Surrogate-model predictions

{"compound": "α-Al2O3", "space_group": "R-3c", "system": "complex of an interstitial H atom and Sb occupying one Al site at nearest-neighbour separation", "method": "ML-HSE06", "pair binding energy for a Fermi level at the valence band's top [eV]": -0.76}
{"compound": "monoclinic HfO2", "space_group": "P21/c", "system": "nearest-neighbour pair of Fe on the Hf sublattice and Si occupying one Hf site", "method": "ML-HSE06", "binding energy (positive if they attract) (Fe_Hf(-1) + Si_Hf(0) → Fe_Hf–Si_Hf(-1)) [eV]": 0.31}